Estimates from a network trained on simulations for materials that may not exist (not simulated directly):

Ca4W (space group I41/amd) by ML-r²SCAN → reflectivity at the dip 47 %
Zr3In2 (space group R-3m) by ML-r²SCAN → reflectivity at the dip 47 %